Estimated by a model fitted to DFT

| Crystal | Functional | Work of separation [J/m²] |
|---|---|---|
| orthorhombic Ag5SbS4(110) grown on chalcopyrite AgAlTe2(101) | ML-estimated r2SCAN+rVV10 | 0.58 |
| Td-WTe2(001) grown on fcc Au(110) | ML-estimated r2SCAN+rVV10 | 0.93 |